Compound  Space group  Functional  ΔE(VB1–VB2) [eV]
Li₂ZnPO₄F  Pbcn, #60  ML-DFT-r2SCAN  0.001